# Estimates from a network trained on simulations for real and hypothetical materials (not calculations)

Tb$_{24}$Se$_7$SN$_{16}$ (#194); ML-r2SCAN; ΔE$_f$ -1.97 eV per atom